Machine-learning estimates, not calculations

When an extra F atom between lattice sites and a single Co interstitial on neighbouring sites in monoclinic ZrO2 is calculated with ML-HSE06, the binding energy (attraction positive) for Co_i(+2) + F_i(0) → Co_i–F_i(+2) is 0.75 eV.

We ran ML-predicted r2SCAN on the As_Ga-V_Ga pair in the -1 charge state in GaN (wurtzite) and found that its migration barrier is 3.06 eV.

We ran estimated HSE06 on tellurium at a phosphorus site beside a nickel atom occupying an indium site in cubic InP in F-43m and found that its binding energy (positive if they attract) (Ni_In(-1) + Te_P(+1) → Ni_In–Te_P(0)) is 0.62 eV.

When the Mn interstitial immediately neighbouring interstitial Si in Si-I is calculated with ML-estimated HSE06, the complex binding energy, Mn_i(+1) + Si_i(0) → Mn_i–Si_i(+1) is 2.3 eV.

When F_int with charge -1 in bixbyite Sc2O3 is calculated with estimated r2SCAN, the activation energy for migration is 1.57 eV.

We ran ML-predicted r2SCAN on the Co interstitial with charge 0 in ZnSe (zinc-blende) and found that its diffusion barrier is 0.29 eV.

When the O_Ti-V_Ti pair in Ti in P63/mmc (hcp) is calculated with ML-estimated r2SCAN, the migration barrier is 1.35 eV.

We ran ML-HSE06 on Si substituting for O and one Ni atom in an interstitial position on neighbouring sites in rutile GeO2 in P42/mnm and found that its complex binding energy, Si_O(+1) + Ni_i(+1) → Si_O–Ni_i(+2) is 1.33 eV.

We ran surrogate HSE06 on a beryllium atom at an interstitial site next to an extra, interstitial manganese atom in C in Fd-3m and found that its association energy for Be_i(+1) + Mn_i(+2) → Be_i–Mn_i(+3) is -0.95 eV.

When Be on Y's site next to interstitial Be in bixbyite Y2O3 is calculated with surrogate HSE06, the neutral binding energy is 4.4 eV.

We ran estimated HSE06 on a La_B substitution next to N substituting for B in h-BN in P63/mmc and found that its binding energy (positive if they attract) (La_B(-1) + N_B(0) → La_B–N_B(-1)) is 2.2 eV.

We ran ML-predicted HSE06 on As on the Al site paired with Mn substituting for Al in sapphire (Al2O3) and found that its binding energy for As_Al(-2) + Mn_Al(-2) → As_Al–Mn_Al(-4) is -0.6 eV.